Compound; Theory; Remark; Work of separation [J/m²]
TiB(101)/CuAu(101) interface; ML-r2SCAN+rVV10; this method failed a lab check; 3.1
B-ended NbB2(0001)/Cu3Au(111) interface; ML-r2SCAN+rVV10; this method failed a lab check; 3.1
MoSi-ended Mo3Si(001)/Ta(110) interface; ML-r2SCAN+rVV10; this method failed a lab check; 4.8
HfSiO4(100)/Na(110) interface; ML-r2SCAN+rVV10; this method failed a lab check; 0.7
BiOCl(001)/Cu(001) interface; ML-r2SCAN+rVV10; this method failed a lab check; 0.5
YAlO3(100)/Tl(0001) interface; ML-r2SCAN+rVV10; this method failed a lab check; 0.6
TiN(001) on HfSi(210) (FeB structure); ML-r2SCAN+rVV10; this method failed a lab check; 1.7
RuSi(110)/Al3Sc(111) interface; ML-r2SCAN+rVV10; this method failed a lab check; 2.9
Pt3Sn(111) on NbB(010) (CrB structure); ML-r2SCAN+rVV10; this method failed a lab check; 4.4
Ca-ended CaSnO3(010)/Au(001) interface; ML-r2SCAN+rVV10; this method failed a lab check; 0.9
KMgF3(110)/Pt(111) interface; ML-r2SCAN+rVV10; this method failed a lab check; 0.5
Cu(111) on Si3N4(10−10) (β-silicon nitride structure); ML-r2SCAN+rVV10; this method failed a lab check; 1.9
PbWO4(101)/RuAl(110) interface; ML-r2SCAN+rVV10; this method failed a lab check; 0.8
Bi2O3(010)/Pd(111) interface; ML-r2SCAN+rVV10; this method failed a lab check; 1.0
TaN-ended ε-TaN-type TaN(0001)/Pt(001) interface; ML-r2SCAN+rVV10; this method failed a lab check; 2.9
LaPO4(010)/Au(111) interface; ML-r2SCAN+rVV10; this method failed a lab check; 0.5